Learned estimates of DFT results for known or invented materials.

an amorphous SiO2/HfO2 stack with an oxide layer whose cations are 50% lutetium and 50% radium was studied in ML-DFT-r2SCAN (remark: a learned potential made the glass; this method failed a lab check; the HfO2 is largely crystalline), where its threshold voltage shift equals -0.687 V.

MgSe0.9375Te0.0625/In0.875Ga0.125P on InP(001) was studied in ML-HSE06+SOC (remark: this method failed a lab check), where its valence band offset (MgSe0.9375Te0.0625 relative to In0.875Ga0.125P) equals -1.03 eV.

monoclinic TaSb2(20-1) on top of α-CdP2(100) was studied in ML-r²SCAN+rVV10 (remark: this method failed a lab check), where its work of separation equals 0.74 J/m^2.

Within ML-HSE06+SOC, the Si1−xGex (x = 0.5)–Si1−xGex (x = 0.6875) heterointerface on a (001) ZnSe substrate (remark: this method failed a lab check) is found to have a valence band offset (Si0.5Ge0.5 relative to Si0.3125Ge0.6875) of -0.12 eV.

orthorhombic Sr3As4(010) with an orthorhombic LaYO3(001) overlayer was studied in ML-r²SCAN+rVV10 with HSE06 band edges, where its valence band offset (LaYO3 relative to Sr3As4) equals -2.65 eV.

As vacancy in NaCr2O5(AsO4) (Cm) (in the growth that favours it most) was studied in ML-r²SCAN with HSE06 band edges (remark: further charges may be stable), where its E_form (EF at midgap) equals 5.61 eV.

Within ML-r²SCAN and r²SCAN+rVV10, CsAuI4 (#15) is found to have a static dielectric constant ε0 of 8.3.

Si at the P position in aluminum monophosphide (#186) (under the most favorable growth conditions for the defect) was studied in ML-r²SCAN+rVV10 with HSE06 band edges (remark: further charges may be stable), where its E_form (EF at midgap) equals 1.09 eV.

The (010) face of Ca3Sc2Ge5 (#63) was studied in ML-DFT-r2SCAN, where its work function Φ equals 2.12 eV.

Within ML-DFT-HSE06, Ga at the As position in CaMgBe2Co2Ge2As8 (#82) (remark: further charges may be stable) is found to have a (0/-) level relative to the valence band maximum of 0.41 eV.

monolayer PdSe2 on Pd(111) was studied in ML-r²SCAN+rVV10 with HSE06 band edges (remark: this method failed a lab check), where its Schottky barrier height for electrons equals 1.03 eV.

a-Nb29Se63S8 (at.%) was studied in ML-r²SCAN with HSE06's shift (remark: a learned potential made the glass; this method failed a lab check), where its estimated optical band gap (Tauc) equals 1.65 eV.

The (001) face of Tl3Al7S12 (#4) was studied in ML-DFT-r2SCAN, where its surface formation energy equals 0.25 J/m^2.

Within ML-DFT-r2SCAN, an amorphous SiO2/HfO2 stack with an oxide layer whose cations are 50% boron and 50% molybdenum (remark: a learned potential made the glass; this method failed a lab check; the HfO2 is largely crystalline) is found to have a threshold voltage shift of -0.224 V.

Within an ML model of the study of adsorption in HSE06+D4 (starting from r²SCAN+rVV10's structures), the (113) face of IrPtAl2 (#123) is found to have a ΔE_H* (HSE06+D4) of -0.71 eV.

The (001) face of In2MoN4 (#62) (from the bulk band edges) was studied in ML-DFT-HSE06, where its valence band maximum below the vacuum level equals 6.36 eV.

Zr at the Y position in BaY2Si2O7F2 (#2) was studied in ML-r²SCAN with HSE06 band edges (remark: further charges may be stable), where its (0/-) level relative to the valence band maximum equals 6.28 eV.

Within ML-r²SCAN+rVV10, amorphous Hf62La23Sr15 oxide (remark: a learned potential made the glass) is found to have an elastic modulus (E) of 107 GPa.

Within ML-r²SCAN+rVV10, a-HfO2–Nb2O5–TiO2 (74.1 mol% HfO2, 23.5 mol% Nb2O5, 2.5 mol% TiO2) (remark: a learned potential made the glass) is found to have a ρ of 7.25 g cm⁻³.

Within ML-HSE06+SOC, the InxGa1−xAs (x = 0.75)–InxGa1−xP (x = 0.875) heterointerface on a (110) InAs substrate (remark: this method failed a lab check) is found to have a valence band offset (In0.75Ga0.25As relative to In0.875Ga0.125P) of 0.28 eV.

K2BaCaSb2 (#26) was studied in ML-DFT-r2SCAN, where its modulus of rigidity equals 11.8 GPa.

Within ML-DFT-r2SCAN, Tb2Ru3Zn5 (#128) (remark: 4f levels left out) is found to have an estimated Eg of 0.00 eV.

Cr4Ni3MoSi16 (#123) was studied in ML-r²SCAN, quasi-harmonic to first order, where its average linear CTE at room temperature (r2SCAN) equals 8.3 ppm/°C.

a-Y2O3–B2O3–ZnO–SiO2 (38.3 mol% Y2O3, 35.7 mol% B2O3, 15.7 mol% ZnO, 10.4 mol% SiO2) was studied in ML-r²SCAN+rVV10 (remark: a learned potential made the glass), where its ρ equals 4.10 g cm⁻³.